Rough figures, taken from calculations and perturbed at random

{"compound": "HfZrO4", "space_group": "Pc", "system": "Mg_Hf substitution paired with W substituting for Hf, an ordered alloy", "method": "approximate HSE06", "remark": "some electrons of Mg_Hf–W_Hf(-5) may be the host's own; Mg_Hf–W_Hf(-5) may not be converged; some electrons of Mg_Hf–W_Hf(-6) may be the host's own; Mg_Hf–W_Hf(-6) may not be converged", "thermodynamic charge transition level (-5/-6) from the valence band [eV]": 5.59}
{"compound": "monoclinic HfO2", "system": "W_Hf substitutional defect directly beside S occupying one O site", "method": "approximate HSE06", "remark": "a level of S_O–W_Hf may be missing", "thermodynamic charge transition level (+1/0) from the valence band [eV]": 3.05}